Formula; Symmetry; System; Theory; Result
CaYCuTe2Se; Cmcm; (010) surface; ML-r2SCAN+rVV10; specific surface energy 0.59 J m⁻²
VAl3 (vanadium trialuminide); C2/m; -; ML-HSE; estimated electronic band gap 0.00 eV
CsYCdTe3; Cmcm; -; ML-r2SCAN+rVV10; hole effective mass 0.48 m0
AlIr2Rh; I4/mmm; (112) surface plane; ML-r2SCAN+rVV10; E_vac − E_F 5.16 eV